Estimates for ideal, clean interfaces

compound  method  remark  work of separation [J/m²]
face-centered cubic silver(111)/AuCu3-type TmIn₃(111)  ML-predicted r2SCAN+rVV10  -  1.8
marcasite-type copper diselenide (010)/tetragonal HfSiS(001)  ML-predicted r2SCAN+rVV10  -  0.3
Fm-3m Ag(110) on I-43d Bi4Si3O12(110)  ML-predicted r2SCAN+rVV10  this method failed a lab check: work of separation  0.7
rhombohedral HgIn(10-14)/orthorhombic dicobalt silicide (100)  ML-predicted r2SCAN+rVV10  -  2.6
cementite-type Cr₃C(011)/cubic LaNi₂(100)  ML-predicted r2SCAN+rVV10  -  3.6
L21 Co₂FeSi(110)/cubic copper(I) chloride (110)  ML-predicted r2SCAN+rVV10  this method failed a lab check: work of separation  1.6
barium sulfate (100)/AgMg(110) interface  ML-predicted r2SCAN+rVV10  this method failed a lab check: a work of adhesion's change between two substrates  0.6
tetragonal Ir₃Si(110)/tetragonal molybdenum disilicide (110)  ML-predicted r2SCAN+rVV10  -  5.2
P63/mmc Ti2GaC(0001) on Pnma PtSi(100)  ML-predicted r2SCAN+rVV10  -  4.5
tetragonal Zr₃Si(100)/tetragonal Sr₃Ti₂O₇(001)  ML-predicted r2SCAN+rVV10  this method failed a lab check: work of separation  2.1
lanthanum oxychloride (001)/potassium(110) interface  ML-predicted r2SCAN+rVV10  this method failed a lab check: a work of adhesion's change between two substrates  0.3
α-Mg₃Sb₂(01-11)/cubic lithium telluride (111)  ML-predicted r2SCAN+rVV10  -  0.3